Crystal & Functional & Remark & φ$_{Bn}$ [eV] \\
\hline
Al (111)/monolayer SnSe$_2$ junction & ML-r2SCAN+rVV10 with HSE06 band edges & this method failed a lab check & 0.4 \\
Zn (0001)/monolayer Sb$_2$Te$_3$ junction & ML-r2SCAN+rVV10 with HSE06 band edges & this method failed a lab check & -0.2 \\
monolayer ZrNCl on CoSi2(111) & ML-r2SCAN+rVV10 with HSE06 band edges & this method failed a lab check & 0.4 \\
CoSi$_2$ (110)/monolayer PtS$_2$ junction & ML-r2SCAN+rVV10 with HSE06 band edges & this method failed a lab check & 1.1 \\